Machine-learning estimates, not calculations

formula & space group & case & method & association energy ((C_i-Li_i)[+] from C_i[0] + Li_i[+], energy cost of separating the pair) [eV] \\
\hline
monoclinic hafnium oxide & P21/c & C_i-Li_i pair & ML-estimated HSE06 & 0.37 \\